Estimated by a model fitted to DFT

When the Re_Zn-Sc_Zn complex in wurtzite ZnO is calculated with estimated HSE06, the energy lowering upon pairing, Re_Zn(+3) + Sc_Zn(+1) → Re_Zn–Sc_Zn(+4) is -1.36 eV. When a nearest-neighbor pair of a Mn atom at an interstitial site and Pd on the Si site in diamond cubic Si is calculated with ML-estimated HSE06, the Fermi-level-dependent binding energy at mid-gap is 1.29 eV. We ran surrogate HSE06 on Si on Zn's site next to a vacancy of Zn in zinc-blende ZnS and found that its binding energy (positive if they attract) (Si_Zn(+2) + v_Zn(0) → Si_Zn–v_Zn(+2)) is 0.6 eV. We ran estimated HSE06 on the As_N-Ge_Al complex in wurtzite AlN and found that its energy gain upon As_N(0) + Ge_Al(-1) → As_N–Ge_Al(-1) is 0.9 eV. When a nearest-neighbor pair of Ta on the Al site and Cl at an O site in α-Al2O3 [R-3c] is calculated with ML-predicted HSE06, the binding energy (positive if they attract) (Cl_O(-1) + Ta_Al(-2) → Cl_O–Ta_Al(-3)) is 2.01 eV. We ran surrogate HSE06 on a Li_Zn substitution beside lanthanum replacing a gallium atom in InGaZnO4 [P2/m] (an ordered alloy) and found that its binding energy (positive if they attract) (La_Ga(0) + Li_Zn(-1) → La_Ga–Li_Zn(-1)) is 0.15 eV. When the nearest-neighbour configuration of Ta at a site normally held by Zr and an interstitial Li atom in monoclinic ZrO2 is calculated with ML-estimated HSE06, the fixed-charge binding energy (q = +2) is -0.09 eV. We ran ML-estimated HSE06 on the nearest-neighbour configuration of interstitial H and the Pd-on-Si substitution in 4H-SiC and found that its binding energy of the pair in charge state +1 is 0.95 eV.